Task: estimate the ML-r2SCAN and r2SCAN+rVV10 result for InAsS$_3$ (Cmc2$_1$).
Answer: static ε$_r$ 37.5

Q: What does ML-HSE06+SOC give for the In$_x$Ga$_{1-x}$P (x = 0.9375)/In$_x$Al$_{1-x}$P (x = 0.5) heterojunction, coherently strained to (001)-oriented AlAs (remark: this method failed a lab check)?
A: The electron barrier from In$_{0.9375}$Ga$_{0.0625}$P into In$_{0.5}$Al$_{0.5}$P is 0.32 eV.

Q: What does ML-DFT-r2SCAN give for InTlK$_2$F$_6$ (R-3)?
A: The electron band mass is 0.87 m_0.

Task: estimate the ML-DFT-r2SCAN result for Y$_{0.45}$B$_{0.42}$Si$_{0.07}$Co$_{0.06}$ glass (remark: a learned potential made the glass).
Answer: ΔE$_{form}$ -0.30 eV atom⁻¹